* Mg3Zn5In2CuRh9 [P3m1]: ML-HSE06 estimated VBM–CBM gap 0.00 eV
* Na3NdGe3Bi2O12 [Fd-3m]: ML-HSE06 (remark: 4f levels left out) estimated VBM–CBM gap 4.25 eV
* silver mercury vanadium oxide Ag3HgVO4 [R3m]: ML-HSE06 estimated VBM–CBM gap 2.13 eV
* Ca6Ga7O16 [I-43d]: ML-HSE06 estimated VBM–CBM gap 0.00 eV